formula & space group & system & functional & remark & result \\
\hline
ZnYPO & No. 166 & Li_{Zn} center & ML-DD-RSH-CAM & further charges may be stable & acceptor level (0/-) above E_v 0.0 eV \\
SnZn2GeN4 & No. 82 & V_{N}[0] center, nitrogen-rich environment & ML-DFT (r2SCAN) & - & formation enthalpy 1.7 eV \\